Machine-learning estimates for known or invented materials:

[ML-r2SCAN+rVV10] a-In57Te35As8 (remark: a learned potential made the glass): E = 33.7 GPa
[ML-r2SCAN+rVV10] rock salt-type ZrN(110) covered by NiAl(110) (remark: this method failed a lab check): interface separation energy = 2.90 J/m²